# Neural-network predictions for possibly hypothetical materials (not calculations)

crystal	method	interface energy [J/m²]
Sc5Si3/AlGaSb2(001)	ML-r²SCAN	0.15
GdSi on Cd2SeTe(001)	ML-r²SCAN	-0.63
LaIr5 on ZnS(110)	ML-r²SCAN	-0.52
NiAs2/c-BN(001)	ML-r²SCAN	4.87
PdCu3/InAlAs2(001)	ML-r²SCAN	0.67
C49-TiSi2/H-terminated diamond(110)	ML-r²SCAN	0.71
PdAs2/AlN(10-10)	ML-r²SCAN	2.41
TiCr2/Cd2SeTe(110)	ML-r²SCAN	0.60